Surrogate-model predictions

* TaN(11$\bar{2}$0) (P$\bar{6}$m2) grown on HfSiS(001): surrogate r2SCAN+rVV10 work of separation (WoS) 1.64 J m-2
* V(110) grown on Ag$_3$Sn(001): surrogate r2SCAN+rVV10 work of separation (WoS) 3.1 J m-2
* HfSi(001) grown on TaP(103): surrogate r2SCAN+rVV10 work of separation (WoS) 2.46 J m-2
* R-3m HgIn(01-12) on I4/mmm Li2CN2(101): surrogate r2SCAN+rVV10 (remark: this method failed a lab check: work of separation) work of separation (WoS) 0.4 J m-2
* β-Co(111) grown on Na(111): surrogate r2SCAN+rVV10 work of separation (WoS) 1.5 J m-2
* TiC(100) grown on Na(110): surrogate r2SCAN+rVV10 work of separation (WoS) 1.04 J m-2
* YNi$_2$(111) grown on RuAl(100): surrogate r2SCAN+rVV10 work of separation (WoS) 4.28 J m-2
* Cr$_3$C$_2$(001) grown on Zr$_3$Te(110): surrogate r2SCAN+rVV10 work of separation (WoS) 4.29 J m-2
* CaIr$_2$P$_2$(0001) grown on ZrSe$_2$(0001): surrogate r2SCAN+rVV10 work of separation (WoS) 0.95 J m-2
* film of Y(0001) on InTaO$_4$(010): surrogate r2SCAN+rVV10 (remark: this method failed a lab check: a work of adhesion's change between two substrates) interfacial cleavage energy 3.29 J m-2
* Pbam Y4C5(100) on Fm-3m Ni(111): surrogate r2SCAN+rVV10 work of separation (WoS) 2.31 J m-2
* Nb$_3$Sn(100) grown on NiS(11$\bar{2}$0): surrogate r2SCAN+rVV10 work of separation (WoS) 3.53 J m-2